A machine-learned model estimated all of the following values to approximate the stated functional; they are not calculations or measurements. Some random noise has been added.

As for a Pt interstitial adjacent to a Fe interstitial in 3C-SiC (F-43m, No. 216), the binding energy of the complex for neutral pair from neutral constituents (positive if bound) with ML-hybrid DFT (HSE06) comes out at about 2.68 eV.
The segregation energy per atom (most stable interface position minus a position inside the semiconductor) for one C atom in an interstitial position placed at the a-SiO2-on-Si(100) interface (remark: an idealized interface; a learned potential made the glass), according to ML-DFT (r2SCAN), is -0.7 eV.
The ML-DFT (r2SCAN) number for the best-site segregation energy of Sn substituting for Si where RhSi meets Si(110) (remark: an idealized interface) is about -0.74 eV.
For the Ag(111)/RuO2(110) stack with H at an areal density of 6.8 nm^-2 between the layers (remark: not checked against measurements), we find the ML-DFT (r2SCAN) work of separation (relaxed, with the impurity staying on whichever surface gives the lower energy) to be 0.92 J m⁻².
Within the ML-hybrid DFT (HSE06) approximation, the E<sub>b</sub> (neutral pair from neutral constituents, positive if bound) for a nearest-neighbor Ga<sub>Si</sub>–In<sub>Ge</sub> pair in zincblende Si<sub>0.5</sub>Ge<sub>0.5</sub> (compositionally ordered alloy) takes the value 0.7 eV.
The value we adopt for the ML-hybrid DFT (HSE06) binding energy (positive if they attract) (between neutral defects) of a Mo substitutional on Si complexed with Pd in an interstitial position (Mo_{Si}–Pd_{i}) in Si2N2O (Cmc2_1, #36) is 4.9 eV.
The ML-DFT (r2SCAN) data give the work of separation after relaxation for Sn(100) on V-terminated V2AlC(0001) with N at an areal density of 12.2 nm^-2 between them (remark: not checked against measurements) as 1.19 J m⁻².
Method: ML-DFT (r2SCAN); property: interfacial work of separation; structure: a film of Sn(100) on ZrSiO4(100) with C impurities at 1.4e15 cm⁻² at the interface (remark: not checked against measurements); value: about 0.1 J m⁻².
Within the ML-hybrid DFT (HSE06) approximation, the association energy for neutral defects (positive = bound) for a vacancy on the oxygen sublattice adjacent to interstitial tungsten in fluorite CeO2 takes the value 1.03 eV.
In ML-hybrid DFT (HSE06), the binding energy (positive if they attract) (between neutral defects) associated with a Hf–Si defect pair (Hf_i–Si_Al) in alpha-Al2O3 is 1.8 eV.
In this work, the work of separation (relaxed separated slabs minus the joined interface, per unit area, with the impurity on its preferred side) for the Cu(111)/B-terminated ZrB2(0001) interface with 0.17 ML of O (remark: this method has passed no lab check, and failed one on pairs that react) at the ML-r2SCAN+rVV10 level is 2.9 J m⁻².
In the ML-DFT (r2SCAN) description of substitutional C at an interface site in the AuZn/Si(110) stack (remark: an idealized interface), the segregation energy (energy change on moving the dopant from inside the semiconductor to its most stable interface site) is about -1.16 eV.
Note that the ML-hybrid DFT (HSE06) pairing energy (neutral pair from neutral constituents, energy released on pairing) for Al on C's site next to Ti on C's site in C (Fd-3m) is 1.7 eV.
In ML-hybrid DFT (HSE06), the pair binding energy for neutral defects (isolated defects minus complex) associated with Sb on N's site next to interstitial Cl in BN (F-43m) is 2.0 eV.
System: the NiAl(110)/WB(110) boundary decorated with an amount of Cl equivalent to 2/3 ML (remark: this method has passed no lab check, and failed one on pairs that react); functional: ML-r2SCAN+rVV10; work of separation: 0.68 J m⁻².
The dopant segregation energy (positive if the dopant prefers the semiconductor interior to every interface site) that ML-DFT (r2SCAN) assigns to an interstitial W atom located at the Si(100)/WNi4 boundary (remark: an idealized interface) is about -2.6 eV.
